GdAgSe2 (gadolinium silver selenide) (space group #1) was studied in ML-HSEsol, where its predicted energy gap equals 1.79 eV.

Within ML-DD-RSH-CAM, Sr3ZnP4O14 (space group Pm) is found to have a predicted energy gap of 9.18 eV.

K16Pt7CeH16F64 (space group C2/m) was studied in ML-HSE06 hybrid DFT, where its predicted energy gap equals 1.77 eV.

Within ML-DD-RSH-CAM with spin-orbit coupling, CaCr2Ga2Se7 (space group P-1) is found to have a predicted energy gap of 1.68 eV.